Every entry in this file is a machine-learned estimate of what the listed functional would return, not a calculated or measured result. Some random noise has been added.

If you need the neutral-interstitial binding energy for the complex formed when one H atom in an interstitial position joins the Bi2V complex in diamond cubic Si, estimated HSE gives 2.85 eV.
For the N<sub>Si</sub>–Mn<sub>Ge</sub> pair in zincblende Si<sub>0.5</sub>Ge<sub>0.5</sub> (chemically ordered alloy), the estimated HSE binding energy (energy released on pairing) for neutral pair from neutral constituents is 2.1 eV.
System: a dopant-vacancy complex of composition SnC3V in diamond-cubic Ge (remark: all defects neutral); functional: estimated HSE; overall binding energy: 1.1 eV.
Next is the (Nb_Ge + Crᵢ) complex in Ge (germanium), where estimated HSE puts the Eb (energy cost of separating the pair) for neutral defects at 1.77 eV.
For a pair made of strontium at the germanium position and silver at the silicon position in zinc-blende Si₀.₅Ge₀.₅ (F4̄3m, an ordered alloy), the E_bind for neutral pair from neutral constituents (positive = bound) expected from estimated HSE is about 2.0 eV.
Based on estimated HSE, the binding energy of the complex (positive = bound) for neutral pair from neutral constituents for Ba on Si's site next to Zr on Si's site in diamond cubic Si (Fd-3m) is estimated at about 2.9 eV.
Q: What is the estimated HSE trapping energy (energy released when the neutral cluster binds one more neutral interstitial) for Si-I containing Pd at an interstitial site attached to a single Ge3V defect? A: about 3.6 eV.
Density functional theory with estimated HSE puts the binding energy (positive if they attract) (between neutral defects) for Li on a lattice site complexed with Pd on a lattice site (Li<sub>Si</sub>–Pd<sub>Si</sub>) in Si at about 1.50 eV.
The binding energy Eb (neutral pair from neutral constituents, positive means attraction) obtained with estimated HSE for the Ru–Sc complex (Ru_Si–Sc_Si) in silicon is 1.5 eV.
Modelling Ti on a lattice site next to a Na interstitial (Ti_Ge–Na_i) in Ge with estimated HSE, one finds that the complex binding energy (neutral defects, isolated defects minus complex) is about 0.7 eV.
Our estimated HSE estimate of the interstitial-to-cluster binding energy for an extra vanadium atom between lattice sites bound to a monovacancy with four Be substituted in its first shell in diamond cubic Si (Fd-3m) (remark: all defects neutral) is 2.0 eV.
